# Machine-learning estimates for real and hypothetical materials

When Ca2CrNb2O8 [C2/c] is calculated with ML-r2SCAN+U, the band-gap shift per unit pressure is -73 meV/GPa. When C6H18I4Te2Bi [P21/c, no. 14] is calculated with ML-r2SCAN+rVV10, the band-gap shift per unit pressure is -66 meV/GPa. We ran ML-r2SCAN on NaZn(BH4)3 [P21/c, no. 14] and found that its band-gap shift per unit pressure is -101 meV/GPa. We ran ML-r2SCAN+U on Al6Ga4Co5B5O30 [Cm, no. 8] and found that its band-gap shift per unit pressure is 10 meV/GPa. When Ba6Ti5OS15 [C2221, no. 20] is calculated with ML-r2SCAN, the band-gap shift per unit pressure is -40 meV/GPa. We ran ML-r2SCAN+rVV10 on Cs3Ga3Te2S4 [C2/c, no. 15] and found that its band-gap shift per unit pressure is 10 meV/GPa. We ran ML-r2SCAN on Pd3OCl4 [P213, no. 198] and found that its band-gap shift per unit pressure is 10 meV/GPa. When Ba14Ac3Sn3As15 [Pc, no. 7] is calculated with ML-r2SCAN+rVV10, the band-gap shift per unit pressure is -16 meV/GPa. When BeTbCuSe3 [Pnma, no. 62] is calculated with ML-r2SCAN (remark: 4f levels left out), the band-gap shift per unit pressure is -21 meV/GPa. We ran ML-r2SCAN+rVV10 on Cs4KAgBr6 [C2/c] and found that its band-gap shift per unit pressure is 109 meV/GPa. When Ni-MOF-74 (C8H2Ni2O6) is calculated with ML-r2SCAN+rVV10, the band-gap shift per unit pressure is -32 meV/GPa. We ran ML-r2SCAN on Mo4P6N12S [I-43m, no. 217] and found that its band-gap shift per unit pressure is 7 meV/GPa.